Machine-learning estimates, not calculations

When interstitial Mn next to interstitial Si in diamond cubic Si (space group Fd-3m) is calculated with ML-estimated HSE06, the binding energy (positive if they attract) (Mn_i(0) + Si_i(0) → Mn_i–Si_i(0)) is 2.36 eV.
We ran ML-HSE06 on a potassium–phosphorus defect pair (K_i–P_Si) in beta-silicon nitride and found that its binding energy (positive if they attract) (P_Si(-1) + K_i(-1) → P_Si–K_i(-2)) is 2.64 eV.
When a strontium–silicon defect pair (Sr_In–Si_In) in indium phosphide is calculated with estimated HSE06, the binding energy (positive if they attract) (Si_In(+1) + Sr_In(-1) → Si_In–Sr_In(0)) is 0.51 eV.
We ran surrogate HSE06 on a selenium–gallium defect pair (Se_O–Ga_Zr) in monoclinic zirconia (space group P21/c) and found that its binding energy (positive if they attract) (Fermi level at the conduction band's bottom) is 1.14 eV.
When a manganese–molybdenum defect pair (Mn_i–Mo_Ga) in gallium antimonide is calculated with surrogate HSE06, the binding energy (positive if they attract) (Mo_Ga(-1) + Mn_i(0) → Mo_Ga–Mn_i(-1)) is 0.59 eV.
We ran ML-HSE06 on a sodium–zirconium defect pair (Na_i–Zr_Al) in aluminum nitride and found that its binding energy (positive if they attract) (Zr_Al(-1) + Na_i(+1) + e⁻ → Zr_Al–Na_i(-1)) is 1.44 eV.
We ran ML-HSE06 on a chlorine–potassium defect pair (Cl_i–K_Al) in α-alumina and found that its binding energy (positive if they attract) (K_Al(-2) + Cl_i(+1) → K_Al–Cl_i(-1)) is 1.82 eV.
We ran estimated HSE06 on a fluorine–bromine defect pair (F_O–Br_O) in m-hafnium oxide and found that its binding energy (positive if they attract) (Br_O(-1) + F_O(-1) → Br_O–F_O(-2)) is 0.89 eV.
We ran ML-estimated HSE06 on Ag on C's site next to Si on C's site in C (space group Fd-3m) and found that its binding energy (positive if they attract) (Fermi level at the conduction band's bottom) is -0.99 eV.
When a tungsten–silicon defect pair (W_Ga–Si_Ga) in gallium nitride is calculated with ML-estimated HSE06, the binding energy (positive if they attract) (Si_Ga(+1) + W_Ga(0) → Si_Ga–W_Ga(+1)) is 0.1 eV.
When Al on Ca's site next to Sb on Ca's site in CaF2 (space group Fm-3m) is calculated with ML-estimated HSE06, the binding energy (positive if they attract) (Al_Ca(-1) + Sb_Ca(-1) → Al_Ca–Sb_Ca(-2)) is 1.59 eV.
We ran ML-HSE06 on a scandium–iron defect pair (Sc_In–Fe_In) in cubic indium oxide and found that its binding energy (positive if they attract) (Fe_In(0) + Sc_In(0) → Fe_In–Sc_In(0)) is 0.04 eV.
When a tellurium–silicon defect pair (Te_As–Si_Ga) in gallium arsenide is calculated with surrogate HSE06, the binding energy (positive if they attract) (Fermi level at the valence band's top) is -0.51 eV.
We ran ML-predicted HSE06 on Sc on Mg's site next to Y on Mg's site in MgO (space group Fm-3m) and found that its binding energy (positive if they attract) (between neutral defects) is 0.6 eV.
When As on Te's site next to Ni on Cd's site in zinc-blende CdTe (space group F-43m) is calculated with ML-estimated HSE06, the binding energy (positive if they attract) (Fermi level at the valence band's top) is 0.23 eV.
When Mg on Si's site next to a vacancy of O in HfSiO4 (space group I41/amd) is calculated with estimated HSE06, the binding energy (positive if they attract) (Mg_Si(0) + v_O(+2) → Mg_Si–v_O(+2)) is 1.96 eV.